Surrogate-model predictions

Fm-3m MgO(100) on I4/mmm Rb2CaH4(001); estimated r2SCAN+rVV10; W_sep 0.28 J/m²
I4/mmm Sr4P2O(101) on F-43m InSb(111)A; estimated r2SCAN+rVV10; W_sep 1.18 J/m²
Fm-3m cesium tellurium chloride (110) deposited on P4_2/mmc platinum(II) sulfide (101); estimated r2SCAN+rVV10; W_sep 0.28 J/m²
P6_3/mmc AuSn (10-11) deposited on P6_3/mmc scandium oxysulfide (0001); estimated r2SCAN+rVV10 (remark: this method failed a lab check: work of separation); W_sep 0.52 J/m²
Fm-3m gold (111) deposited on F-43m NiMnSb (110); estimated r2SCAN+rVV10; W_sep 2.23 J/m²
Fm-3m aluminum (100) deposited on P6/mmm scandium diboride (0001); estimated r2SCAN+rVV10; W_sep 3.86 J/m²
P6_3/mmc AlTi4N3 (0001) deposited on P6_3/mmc lutetium (10-11); estimated r2SCAN+rVV10; W_sep 3.17 J/m²
Pt3Sn(111) on BaO-ended BaZrO3(001) (cubic perovskite structure); estimated r2SCAN+rVV10 (remark: this method failed a lab check: a work of adhesion's change between two substrates); W_sep 0.88 J/m²
Cmcm Nb2B3(010) on I4/mmm Pr2O2Te(101); estimated r2SCAN+rVV10 (remark: this method failed a lab check: work of separation); W_sep 1.55 J/m²
R-3c aluminum fluoride (10-14) deposited on Pmc2_1 ScAlN2 (110) [wurtzite (10-10)]; estimated r2SCAN+rVV10; W_sep 2.38 J/m²
I4_1/amd BaCu2O2 (001) deposited on Fm-3m lithium chloride (100); estimated r2SCAN+rVV10; W_sep 0.6 J/m²
I4/mmm Mn2Au (110) deposited on Fm-3m triiron aluminide (111); estimated r2SCAN+rVV10; W_sep 3.21 J/m²
I4mm BST50 (100) [perovskite (110)] deposited on Fd-3m silicon (110); estimated r2SCAN+rVV10; W_sep 1.88 J/m²
TiN(001) on LaScO3(010) (orthorhombic perovskite structure); estimated r2SCAN+rVV10 (remark: this method failed a lab check: a work of adhesion's change between two substrates); W_sep 1.59 J/m²
P4_2/mnm iridium oxide (100) deposited on C2/m tantalum ditelluride (20-1); estimated r2SCAN+rVV10; W_sep 0.49 J/m²
P21/c Co2Al9(001) on Fm-3m NbC(100); estimated r2SCAN+rVV10; W_sep 2.37 J/m²